Estimates, from a fitted model

For S$_5$N$_6$: ML-estimated ΔH_f ≈ 0.56 eV/at.